Machine-learning estimates, not calculations

At the ML-estimated HSE06 level, the B_Ga-Fe_i pair in wurtzite GaN shows a complex binding energy, B_Ga(0) + Fe_i(+3) → B_Ga–Fe_i(+3) of 1.28 eV.

At the ML-predicted HSE06 level, Si occupying one Hf site immediately neighbouring the Ba-on-Hf substitution in HfZrO4 [Pc] (an ordered alloy) shows a fixed-charge binding energy (q = 0) of 1.78 eV.

At the surrogate HSE06 level, the Au_C-I_Si pair in 4H-SiC (remark: shallow levels aren't counted) shows a (0/-1) level measured from the valence band maximum of 2.33 eV.

At the ML-estimated HSE06 level, the Sn-on-Si substitution with substitutional Hf on the Si site as its nearest neighbour in sinoite (Si2N2O) shows an equilibrium binding energy at the conduction band's bottom of -0.8 eV.

At the ML-HSE06 level, substitutional S on the O site in the first coordination shell of C at a site normally held by Ge in rutile GeO2 shows a binding energy with the Fermi level at the conduction band's bottom of 1.29 eV.

At the surrogate HSE06 level, As at an O site beside Al replacing a Si atom in zircon (ZrSiO4) (remark: shallow levels aren't counted) shows a transition level above valence band (0/-1) of 3.24 eV.

According to ML-estimated r2SCAN, interstitial manganese diffusion in TiO2 [I41/amd] (anatase, charge +2) has a kinetic barrier to long-range diffusion of 0.81 eV.

According to ML-predicted r2SCAN, interstitial Ru atoms in the +2 charge state in bulk 2H-WSe2 has a diffusion barrier of 1.53 eV.